Q: What does ML-r2SCAN+rVV10 with HSE06 band edges give for Pnma SrIn₂O₄(001) grown on Pbca PdSe₂(001)?
A: The ΔEv (SrIn₂O₄ relative to PdSe₂) is -2.08 eV.